## MnP2O7 (Fdd2)
ML-r2SCAN+U and HSE06 results
static permittivity: 6.9